Fm-3m Pd(100)/R-3c Al2O3(11-23) contact / ML-r²SCAN+rVV10 with HSE06 band edges (remark: this method failed a lab check) / electron barrier 5.10 eV
Ir(111) on top of TiSi-terminated Ti5Si3(0001) (Mn5Si3 type) / ML-r²SCAN+rVV10 (remark: this method failed a lab check) / work of separation 5.00 J/m²
PoTe [R3m, no. 160] / ML-r²SCAN+rVV10 / mean linear thermal expansion at 300 K 16.2 ppm/K
Ag2MgSiSe3S [Cm], Sb on Se's site, in the growth that favours it most / ML-r²SCAN with HSE06 band edges (remark: further charges may be stable) / formation energy with Fermi level in mid gap 1.53 eV
amorphous Sb19Ge17Se64 / ML-r²SCAN with HSE06's shift (remark: a learned potential made the glass; this method failed a lab check) / estimated Tauc gap 1.65 eV
La2Er3In3SbF21 [C2] / ML-r²SCAN+rVV10 / hole mass 6.1 m_e
cupric ferrite [Imma, no. 74] / ML-r²SCAN+U+rVV10 (remark: without LO-TO splitting) / highest zone-center phonon frequency 683 cm-1
melt-quenched amorphous GeSbSe (atomic ratio Ge:Sb:Se = 3:29:68) / ML-r²SCAN+rVV10 (remark: a learned potential made the glass) / Young's modulus 18.8 GPa
I-42m Cu2CdSiTe4(001)/P4/nmm BiOF(001) heterojunction / ML-r²SCAN+rVV10 with HSE06 band edges / valence offset (film less substrate) 3.16 eV
(101)-oriented bismuth selenide bromide surface [Pnma, no. 62], from the bulk band edges / ML-HSE06 / ionization energy 6.65 eV
Sc3In/Si(100) / ML-r²SCAN / interface energy -0.69 J/m²
ordered Cs0.25K0.75Rb0.25Na0.75SiTe3 [P-1, no. 2] / ML-r²SCAN and r²SCAN+rVV10 / static dielectric constant 8.9
amorphous Si53B47 oxynitride with 8% N / ML-r²SCAN with HSE06's shift (remark: a learned potential made the glass; this method failed a lab check) / estimated Tauc gap 6.50 eV
melt-quenched amorphous W22.5Ba4.9O72.5 / ML-r²SCAN+rVV10 (remark: a learned potential made the glass) / formation energy -2.44 eV/atom
Y2ZnAs2Se [I4/mmm], (101) surface / ML-r²SCAN / work function 4.40 eV
(109)-oriented Co2CuIn7 surface [I4/mmm, no. 139] / ML-r²SCAN / work function 4.22 eV
Sr3Sc(GaO3)3 [Pm, no. 6] / ML-r²SCAN / estimated band gap 3.78 eV
LaGe3Sb3Se9S3 [R3c, no. 161] / ML-r²SCAN / mean lattice thermal conductivity with one isotope of each element at 300 K by the Boltzmann equation in r2SCAN 0.48 W/(m K)
melt-quenched amorphous Si22.4Al15.5O50.3N11.8 / ML-r²SCAN+rVV10 (remark: a learned potential made the glass) / Young's modulus 123 GPa
Bi(0001) on top of TiO2-terminated SrTiO3(001) (cubic perovskite type) / ML-r²SCAN+rVV10 (remark: this method failed a lab check) / work of separation 0.43 J/m²
(110)-oriented Nd3GaO surface [Pm-3m, no. 221] / ML-r²SCAN / work function 2.55 eV
Si with an a-Dy0.7La0.3O1.09N0.27 overlayer / ML-r²SCAN with hybrid band edges (remark: a learned potential made the glass; this method failed a lab check; 4f levels left out) / electron barrier 1.19 eV
Ba5V3O12F [P63/m], Br on O's site / ML-HSE06 (remark: further charges may be stable) / transition level above valence band (+1/0) 3.37 eV
2L-In2Sn2O5(OH)4 (SG 1) / ML-r²SCAN+rVV10 (remark: this method failed a lab check) / work of separation 0.519 J/m²
RbNiCrF6 [Imma, no. 74] / ML-r²SCAN+U and HSE06 / static dielectric constant 6.37
In0.5Al0.5As/In0.0625Al0.9375As0.25Sb0.75 on InP(001) / ML-HSE06 with spin–orbit coupling (remark: this method failed a lab check) / hole barrier from the first layer into the second -0.60 eV
CsBeVS3 [C222_1, no. 20] / ML-HSE06 / formation energy -1.27 eV/atom
LaLu2TlO [P-6, no. 174] / ML-PBEsol / phonon-limited resistivity at 300 K 46.4 μΩ cm
(013)-oriented Sc4PdTe surface [Pnma, no. 62] / ML-r²SCAN / work function 3.39 eV
(001)-oriented cobalt(II,III) sulfide surface [C2/m, no. 12] / ML-LDA / work function 5.73 eV
Al2SiAs [F-43m] / ML-r²SCAN+rVV10 / estimated band gap 0.00 eV
Sr4P6N12Se [P-1, no. 2] / ML-r²SCAN (remark: without LO-TO splitting) / highest zone-center phonon frequency 1246 cm-1